Approximate values: calculated results with some random noise added.

Note on Si$_{0.5}$Ge$_{0.5}$ contacted by amorphous Ti$_{0.50}$(Si,Ge)0.50 (sample 2) with P in place of Ge at site 3 of plane 4 (neighboring atoms: 1 Ge, 3 Si): impurity segregation energy from the bulk with approximate HSE06 with spin–orbit coupling is about -0.36 eV.
Based on approximate r2SCAN (VASP, relaxed, spin orbit: False), the impurity segregation energy from the bulk for Sb for Si in the film (site 10, with 7 Ti and 1 Si as neighbours) at a contact of amorphous Ti0.50Si0.50 on Si, sample 27 is estimated at -0.33 eV.
The approximate r2SCAN (VASP, relaxed) number for the impurity segregation energy from the bulk of Sb for Si in plane 5 (site 8, with 4 Si as neighbours) at a contact of amorphous Ti0.50Si0.50 on Si, wide sample 1 is -0.2 eV.
Question: For substitutional In on Si site 1 (3 Ti, 2 Ge and 1 Si neighbors) in plane 1 of the amorphous Ti$_{0.62}$(Si,Ge)0.38/Si$_{0.5}$Ge$_{0.5}$ interface (sample 3), what is the impurity segregation energy from the bulk in approximate r2SCAN (Ansatz, on VASP's structure, spin orbit: False)? Answer: -0.9 eV.
The impurity segregation energy from the bulk obtained with approximate HSE06 (Ansatz, unrelaxed, k points: 2) for B substituting for Si in atomic layer 2 of the interface between amorphous Ti$_{0.50}$Si$_{0.50}$ and Si (site 2, coordinated by 1 Ti and 3 Si, sample 16) is -0.54 eV.
The approximate HSE06 with spin–orbit coupling result for the impurity segregation energy from the bulk of B for Si in plane 1 (site 1, with 2 Ge and 2 Si as neighbours) at a contact of amorphous Ti0.50(Si,Ge)0.50 on Si0.5Ge0.5, sample 13 is -0.65 eV.
The entry for P for Ge in the film (site 4, with 2 Ti, 3 Ge and 1 Si as neighbours) at a contact of amorphous Ti0.33(Si,Ge)0.67 on Si0.5Ge0.5, sample 4 records the approximate HSE06 with spin–orbit coupling impurity segregation energy from the bulk as -1.24 eV.
Applied to sample 4 of the contact of amorphous Ni$_{0.50}$Si$_{0.50}$ on silicon with Si replaced by Se at plane 2, site 2 (4 Si neighbours), approximate r2SCAN (VASP, relaxed) gives the impurity segregation energy from the bulk as -1.4 eV.
Method: approximate r2SCAN (VASP, relaxed, force limit: 0.05, spin orbit: False); property: impurity segregation energy from the bulk; structure: a-Zr$_{0.50}$Si$_{0.50}$/Si contact sample 2 with interstitial Sb in the film (site 2, neighbors: 4 Zr, 5 Si); value: -1.3 eV.
Here the impurity segregation energy from the bulk for a-Ti$_{0.50}$Si$_{0.50}$/Si contact sample 4 with interstitial B in the film (site 2, neighbors: 1 Ti, 2 Si) is given by approximate HSE06 with spin–orbit coupling as about -1.10 eV.
What does approximate r2SCAN (VASP, unrelaxed, k points: 2, spin orbit: False) give for the impurity segregation energy from the bulk of Si$_{0.5}$Ge$_{0.5}$ contacted by amorphous Ti$_{0.50}$(Si,Ge)0.50 (sample 10) with In in place of Ge at site 3 of plane 4 (neighboring atoms: 2 Ge, 2 Si)? -0.21 eV.
We report the approximate HSE06 with spin–orbit coupling impurity segregation energy from the bulk for the arsenic dopant replacing silicon at site 3 of atomic plane 5 (coordinated by 4 Si) at the interface between silicon and amorphous Ti$_{0.50}$Si$_{0.50}$, wide sample 2 as -0.19 eV.
